calcium pyrotantalate in Pna2$_1$ was studied in ML-r²SCAN, where its static dielectric constant ε$_0$ equals 51.8.
Within ML-r²SCAN, bismuth(III) phosphate in P2$_1$/c (remark: without LO-TO splitting) is found to have a highest-frequency Γ mode without LO–TO splitting of 1097 1/cm.